# Estimates from a network trained on simulations for materials that may not exist

compound	space group	case	theory	remark	result
TaRhO4	P2/c	(111) surface, from the bulk band edges	ML-HSE06 hybrid DFT	-	E_vac − E_VBM 7.00 eV
AgTiLiO3	P63	-	ML-HSE06 hybrid DFT	-	static dielectric constant ε_0 21.8
Ca4O3F	Pm-3m	-	ML-r2SCAN meta-GGA	-	plasma frequency ω_p 3.84 eV
orthorhombic IrGe(011)/orthorhombic ScAlN2(010) [wurtzite (10-10)] Schottky contact	-	-	ML-r2SCAN+rVV10 with HSE06 band edges	this method failed a lab check	barrier height Φ_Bn 2.15 eV
a-Zr0.38Ti0.37B0.25	-	-	ML-r2SCAN meta-GGA	a learned potential made the glass	energy of formation -0.16 eV atom⁻¹
amorphous Ga49Ge25Zn18W8 oxide	-	-	ML-r2SCAN+rVV10	a learned potential made the glass	density 5.15 g/cm^3
UK3Ge2Te6	C2/m	-	ML-HSE06 hybrid DFT	-	estimated bandgap 1.24 eV
Y2FeSi2Ir3	P-3m1	-	ML-r2SCAN+rVV10	-	modulus of elasticity in shear 78 GPa
a-Fe0.48Ni0.34B0.18	-	-	ML-r2SCAN meta-GGA	a learned potential made the glass; the modulus is about 15% above a fully relaxed glass's	modulus of elasticity 152 GPa
RbAg3Ge2	Pmmn	-	ML-r2SCAN meta-GGA	-	formation enthalpy -0.01 eV atom⁻¹
Bi	R-3m	Ir at infinite dilution	ML-r2SCAN+rVV10	-	enthalpy of solution from the pure element 1.92 eV
Rb3BAs2	P21/c	boron vacancy	ML-HSE06 hybrid DFT	further charges may be stable	(0/-1) defect level above the top of the valence band 1.39 eV